# Values estimated by a neural network for known or invented materials (not simulated directly)

Within ML-r²SCAN, the (11-20) ordered Sn2.5Ge1.5AsRu5 surface (space group P312, trigonal) is found to have an E_vac − E_F of 4.63 eV. In0.9375Al0.0625As0.875Sb0.125/CdS0.25Se0.6875Te0.0625 on ZnTe(001) was studied in ML-HSE06 with spin–orbit coupling (remark: this method failed a lab check), where its conduction band offset E_c(second layer) − E_c(first layer) equals 0.21 eV.